| Crystal | Space group | Case | Method | Remark | Result |
|---|---|---|---|---|---|
| Ca₄SnSe₂S₃ | P4/nmm, No. 129 | point defect Hᵢ | an ML model of the study of a defect (r2SCAN, against HSE06's band edges) | further charges may be stable | E_form (mid-gap Fermi level, growth conditions favoring the defect) 1.60 eV |
| ordered Mg₀.₅Cd₀.₅Se | P4̄m2, No. 115 | point defect In_Cd, in the growth regime where the defect forms most readily | ML-r2SCAN+rVV10 with HSE06 band edges | further charges may be stable | defect formation enthalpy with the Fermi energy at midgap -0.32 eV |
| Cd₂ZnTe₃ | Cc, No. 9 | point defect B_Cd | an ML model of the study of a defect (r2SCAN+rVV10, against HSE06's band edges) | further charges may be stable | E_form (mid-gap Fermi level, growth conditions favoring the defect) 2.05 eV |
| CsBF4 | Pnma | O on F's site, in the growth that favours it most | ML-r2SCAN with HSE06 band edges | further charges may be stable | defect formation enthalpy with the Fermi energy at midgap 1.78 eV |
| Ag₂CdGeTeO₃ | Cm, No. 8 | point defect Vac_Ag, in the growth regime where the defect forms most readily | ML-r2SCAN+rVV10 with HSE06 band edges | further charges may be stable | defect formation enthalpy with the Fermi energy at midgap 0.42 eV |
| ZnGa2S4 | Fd-3m | S on Zn's site, in the growth that favours it most | ML-r2SCAN with HSE06 band edges | further charges may be stable | defect formation enthalpy with the Fermi energy at midgap 1.78 eV |
| Zn₂GeS₄ | Pmn2₁, No. 31 | vanadium at the Zn position, in the growth regime where the defect forms most readily | ML-r2SCAN+rVV10 with HSE06 band edges | further charges may be stable | defect formation enthalpy with the Fermi energy at midgap 1.05 eV |
| Cu3PSe4 | Pmn21 | interstitial H, in the growth that favours it most | ML-r2SCAN with HSE06 band edges | further charges may be stable | defect formation enthalpy with the Fermi energy at midgap 1.68 eV |
| InAl₂Sb₃ | Cc, No. 9 | point defect Hᵢ, in the growth regime where the defect forms most readily | ML-r2SCAN with HSE06 band edges | further charges may be stable | defect formation enthalpy with the Fermi energy at midgap 1.63 eV |
| PbTi₃O₇ | P2₁/m, No. 11 | point defect Cu_Ti, in the growth regime where the defect forms most readily | ML-r2SCAN with HSE06 band edges | further charges may be stable | defect formation enthalpy with the Fermi energy at midgap 0.43 eV |
| RuSi4P4 | P1 | Sn on P's site, in the growth that favours it most | ML-r2SCAN with HSE06 band edges | further charges may be stable | defect formation enthalpy with the Fermi energy at midgap 1.82 eV |
| ordered Mg₀.₅Zn₀.₅Se | P3m1, No. 156 | point defect Cu_Zn, in the growth regime where the defect forms most readily | ML-r2SCAN+rVV10 with HSE06 band edges | further charges may be stable | defect formation enthalpy with the Fermi energy at midgap 0.31 eV |
| Fe3TlO6 | Fddd | Fe on Tl's site, in the growth that favours it most | ML-r2SCAN with HSE06 band edges | further charges may be stable | defect formation enthalpy with the Fermi energy at midgap 0.17 eV |
| CaTa2O6 | C2/m | Sc on Ta's site, in the growth that favours it most | ML-r2SCAN with HSE06 band edges | further charges may be stable | defect formation enthalpy with the Fermi energy at midgap 1.06 eV |
| Rb2NaInF6 | Fm-3m | O on F's site, in the growth that favours it most | ML-r2SCAN with HSE06 band edges | further charges may be stable | defect formation enthalpy with the Fermi energy at midgap 1.78 eV |
| BaBi2S4 | C2/c | Pb on Bi's site | an ML model of the study of a defect (r2SCAN, against HSE06's band edges) | further charges may be stable | E_form (mid-gap Fermi level, growth conditions favoring the defect) 0.23 eV |
| yttrium orthotantalate | P2/c, No. 13 | point defect Co_Y, in the growth regime where the defect forms most readily | ML-r2SCAN with HSE06 band edges | further charges may be stable | defect formation enthalpy with the Fermi energy at midgap 1.06 eV |
| lutetium orthoniobate | C2/c, No. 15 | point defect Mg_Lu | an ML model of the study of a defect (r2SCAN, against HSE06's band edges) | further charges may be stable | E_form (mid-gap Fermi level, growth conditions favoring the defect) 0.60 eV |
| BAsO3 | P-3 | As vacancy, in the growth that favours it most | ML-r2SCAN with HSE06 band edges | further charges may be stable | defect formation enthalpy with the Fermi energy at midgap 2.93 eV |
| MgS2O5 | Pbcn | Ge on Mg's site, in the growth that favours it most | ML-r2SCAN with HSE06 band edges | further charges may be stable | defect formation enthalpy with the Fermi energy at midgap 2.11 eV |
| Ba₃Sc₄O₉ | R3̄m, No. 166 | point defect C_O, in the growth regime where the defect forms most readily | ML-r2SCAN with HSE06 band edges | further charges may be stable | defect formation enthalpy with the Fermi energy at midgap 3.21 eV |
| ordered Mg₀.₅Cd₀.₅O | Cm, No. 8 | point defect Zn_Cd, in the growth regime where the defect forms most readily | ML-r2SCAN with HSE06 band edges | further charges may be stable | defect formation enthalpy with the Fermi energy at midgap -0.08 eV |
| Zn4BeSe5 | I-4 | Au on Zn's site, in the growth that favours it most | ML-r2SCAN+rVV10 with HSE06 band edges | further charges may be stable | defect formation enthalpy with the Fermi energy at midgap 0.75 eV |
| Ga₂TeSe₂ | I4₁md, No. 109 | point defect Br_Te, in the growth regime where the defect forms most readily | ML-r2SCAN+rVV10 with HSE06 band edges | further charges may be stable | defect formation enthalpy with the Fermi energy at midgap 1.30 eV |